Machine-learning estimates for known or invented materials.

Within ML-r2SCAN, Ba2Cd3In16Sn in #147 is found to have a K0 of 39.1 GPa.

Within ML-r2SCAN, AcMg4Zn4IrPt6 in #8 is found to have a K0 of 122 GPa.